Estimates, from a fitted model

Each compound, then its ML-estimated highest phonon frequency [THz]
Li2CuMo0.6W1.4O8 28.1
CsSiC2 45.0
Fe0.36Co0.64As2 10.3
rubidium tetrabromopalladate(II) 7.21
GeCuSe2 (space group P2_1/c, #14) 8.19
cesium trifluorozincate 12.4
Na3BiS3 9.01
N6O2F4 53.3
ScTbSi 8.92
Rb2YCr5N4O19 38.4
Te0.2Se0.8 6.84
Dy5Zn2O2 10.7
La2Ir2O7 19.4
Fe0.64Co0.36Sb2O4 21.8
YbIn4Sb12 5.19
Rb3YbPt2O7 21.1